Crystal	Symmetry	Case	Theory	Remark	Result
trigonal InSBr3	P-3m1	-	ML-r²SCAN+rVV10	-	mean electron mass 0.7 electron masses
monoclinic NaTa3O8 (001)	P2_1/c	-	ML-r²SCAN	-	ionization potential 8.1 eV
film of Rh3Si on amorphous HfO2	-	-	ML-r²SCAN	a learned potential made the glass; this method failed a lab check	effective work function 4.5 eV
orthorhombic GeTaN3	Pnma	-	ML-r²SCAN	-	energy of formation -0.6 eV per atom
IrO2 (110)/ML PtTe2	-	-	ML-r²SCAN+rVV10	-	unrelaxed work of separation 1.2 J/m²
orthorhombic K2Cu2ZrTe4	C222	Te-site N	ML-r²SCAN with HSE06 band edges	further charges may be stable	transition level above valence band (0/-1) 0.3 eV
monoclinic Ti6IrNbO16	C2/m	-	ML-r²SCAN+U and HSE06	-	electronic permittivity 6.5
SiO2 (001) (I-42d) on a La2Si2O7 (011) (P2_1/c) substrate	-	-	ML-r²SCAN+rVV10 with HSE06 band edges	-	valence offset (film less substrate) -1.8 eV
a-SiO2/a-HfO2 (oxide layer: 75% Pa + 25% Gd)	-	-	ML-r²SCAN	a learned potential made the glass; this method failed a lab check; the HfO2 is largely crystalline	threshold shift -0.19 V
monoclinic Ba3Te2O9	C2/c	-	ML-r²SCAN	-	static permittivity 18
melt-quenched amorphous GeSbSe (atomic ratio Ge:Sb:Se = 11:15:74)	-	-	ML-r²SCAN	a learned potential made the glass	static dielectric constant 13
interface of Zn0.0625Cd0.4375Mg0.5Se with MgTe on CdTe(001)	-	-	ML-HSE06 + spin-orbit coupling	this method failed a lab check	hole barrier from the first layer into the second -0.2 eV
trigonal CaWON2	P3_2	at a temperature of 300 K	ML-r²SCAN	-	isotopically pure lattice thermal conductivity 5 W/(m K)
monoclinic Zr5MnFe7MoAs19	C2/m	-	ML-r²SCAN	-	plasma frequency 1.9 eV
tetragonal Sr2FeO3Cl	P4/nmm	-	ML-r²SCAN+U	without LO-TO splitting	top optical phonon 647 cm⁻¹
melt-quenched amorphous GeAsTe (atomic ratio Ge:As:Te = 19:45:36)	-	-	ML-r²SCAN+rVV10	a learned potential made the glass	formation energy 0.1 eV/atom
TaS2/ML MoTe2	-	-	ML-r²SCAN+rVV10	-	unrelaxed work of separation 0.4 J/m²
rhombohedral Ca3NiCu8	R-3m	-	ML-r²SCAN	-	energy of formation -0.1 eV per atom
HfLiOsPtSb2	Pmm2	(100) surface	ML-r²SCAN	-	work function 4.1 eV
melt-quenched amorphous Si18Hf15.3O66.7	-	-	ML-r²SCAN with HSE06's shift	a learned potential made the glass; this method failed a lab check	estimated Tauc gap 6.0 eV
Si2Se3	R-3c	-	ML-G0W0 with spin-orbit coupling	-	estimated band gap 3.1 eV
CaIn2O4	Pnma	-	ML-r²SCAN	-	electronic permittivity by r2SCAN 4.2
tetragonal TaZnGa2	I-4m2	-	ML-r²SCAN	-	shear modulus 89 GPa
Pt3Sn (111)/ML PtSe2	-	-	ML-r²SCAN+rVV10 with HSE06 band edges	this method failed a lab check	electron barrier 0.9 eV
orthorhombic Ba2MnS3F2	Pnma	-	ML-HSE06	-	estimated band gap 0.5 eV
triclinic SrCu(SeO4)2	P-1	-	ML-r²SCANh	-	electronic permittivity 3.1
hexagonal potassium bismuth disulfide (KBiS2)	P6_3/mmc	at a temperature of 300 K	ML-r²SCAN+rVV10	-	isotopically pure lattice thermal conductivity 2.1 W/(m K)
SrMg3TiN4	I41/a	Se on Sr's site	ML-r²SCAN with HSE06 band edges	further charges may be stable	transition level above valence band (+1/0) 1.0 eV
trigonal ordered As2Te1.5S1.5	P31m	-	ML-HSE06	-	estimated band gap 1.0 eV
orthorhombic Y2ZnS4	Pnma	Y-site Mg	ML-r²SCAN with HSE06 band edges	further charges may be stable	transition level above valence band (0/-1) 0.5 eV
rhombohedral Cs4IrH6 (01-12)	R-3c	-	ML-r²SCAN	-	work function 1.7 eV
monoclinic Ho2W2C3 (31-2)	C2/m	-	ML-r²SCAN	-	work function 3.6 eV